Estimated by a model fitted to DFT

| Crystal | Space group | Case | Theory | Remark | Result |
|---|---|---|---|---|---|
| rutile TiO2 | P42/mnm | Ca on Ti's site next to Sr on Ti's site | surrogate DFT-HSE06 | - | binding energy of the complex (neutral defects, energy released on pairing) 0.72 eV |
| m-HfO$_2$ | - | Cd–Na defect pair ($\mathrm{Cd_{Hf}}$–$\mathrm{Na_{Hf}}$) | surrogate DFT-HSE06 | - | binding energy of the complex (neutral defects, energy released on pairing) 0.93 eV |
| β-Ga2O3 | C2/m | Na on Ga's site next to a vacancy of O | ML-estimated DFT-HSE06 | - | binding energy of the complex (Fermi energy at mid-gap, energy released on pairing) 2.47 eV |
| 2H-MoS$_2$ | - | Ge–vacancy defect pair ($\mathrm{Ge_{Mo}}$–$\mathrm{V_{S}}$) | ML-DFT-HSE06 | - | binding energy of the complex (Fermi energy at the valence band edge, energy released on pairing) 0.67 eV |
| h-BN | - | Ba–C defect pair ($\mathrm{Ba_{B}}$–$\mathrm{C_{B}}$) | ML-estimated DFT-HSE06 | - | binding energy of the complex (neutral defects, energy released on pairing) 3.44 eV |
| rutile GeO$_2$ | - | As–Ga defect pair ($\mathrm{As_{Ge}}$–$\mathrm{Ga_{Ge}}$) | ML-DFT-HSE06 | - | binding energy of the complex (neutral defects, energy released on pairing) 3.97 eV |
| α-Al$_2$O$_3$ | - | S–Ti defect pair ($\mathrm{S_{O}}$–$\mathrm{Ti_{Al}}$) | estimated DFT-HSE06 | shallow levels aren't counted | ε(0/+1) − E$_v$ 4.16 eV |
| wurtzite GaN | P63mc | F on N's site next to Na on Ga's site | ML-estimated DFT-HSE06 | shallow levels aren't counted | ε(0/+1) − E$_v$ 0.3 eV |
| ordered Hf$_{0.5}$Zr$_{0.5}$O$_2$ | No. 7 | F–Se defect pair ($\mathrm{F_{O}}$–$\mathrm{Se_{O}}$), alloy with ordered site occupancy | estimated DFT-HSE06 | - | binding energy of the complex ($\mathrm{F_{O}}$ (q = -1) + $\mathrm{Se_{O}}$ (q = -2) → ($\mathrm{F_{O}}$-$\mathrm{Se_{O}}$) (q = -3), energy released on pairing) 0.74 eV |
| α-quartz SiO$_2$ | - | Al–Li defect pair ($\mathrm{Al_{Si}}$–$\mathrm{Li_{i}}$) | ML-estimated DFT-HSE06 | shallow levels aren't counted | ε(−2/0) − E$_v$ 7.54 eV |
| diamond (C) | - | Bi–Ge defect pair ($\mathrm{Bi_{C}}$–$\mathrm{Ge_{C}}$) | ML-estimated DFT-HSE06 | shallow levels aren't counted | ε(−1/0) − E$_v$ 3.58 eV |
| GaAs | F-43m | F migration by the vacancy mechanism, zinc-blende, on As's site, paired with a vacancy of As, charge +1 | surrogate DFT-HSE06 | - | migration barrier 2.59 eV |